Within ML-DFT-r2SCAN, TiRu on ZnO(000-1) is found to have an interfacial energy of -0.99 J/m^2.